# Output of a DFT surrogate for possibly hypothetical materials (not first-principles results)

Fm-3m Ca(110) on P63/mmc BN(0001) / ML-r²SCAN+rVV10 with HSE06 band edges (remark: this method failed a lab check) / φ_Bn: 0.9 eV
hexagonal nickel antimonide (10-10) on cubic yttrium nitride (100) / ML-r²SCAN+rVV10 with HSE06 band edges (remark: this method failed a lab check) / φ_Bn: 0.2 eV